Compound	Method	Remark	Result
bcc Nb (110)/monoclinic Sr2B2O5 (001) stack	ML-r2SCAN+rVV10 with HSE06 band edges	this method failed a lab check	E_c − E_F at the interface 1.37 eV
non-crystalline NbGaGe (atomic ratio Nb:Ga:Ge = 76:12:12)	ML-r2SCAN+rVV10	a learned potential made the glass	Young's modulus (Y) 134 GPa